# Output of a DFT surrogate for real and hypothetical materials (not calculations)

* KNbO3/KNb0.5Ta0.5O3 grown on Sr0.5Ca0.5ZrO3(001): an ML model of a dielectric-dependent hybrid + spin-orbit coupling (remark: this method failed a lab check) electron barrier from the first layer into the second 0.26 eV
* PbZrO3/LaScO3 grown on KTa0.5Nb0.5O3(001): an ML model of a dielectric-dependent hybrid + spin-orbit coupling (remark: this method failed a lab check) electron barrier from the first layer into the second 2.31 eV
* β-Al1.25Ga0.75O3/β-Al1.5In0.25Ga0.25O3 on β-Al0.5In0.25Ga1.25O3(−201): an ML model of a dielectric-dependent hybrid + spin-orbit coupling (remark: this method failed a lab check) electron barrier from the first layer into the second 0.01 eV
* PbHf0.25Zr0.75O3/Pb0.5Sr0.5HfO3 grown on PrScO3(001): an ML model of a dielectric-dependent hybrid + spin-orbit coupling (remark: this method failed a lab check) electron barrier from the first layer into the second 0.88 eV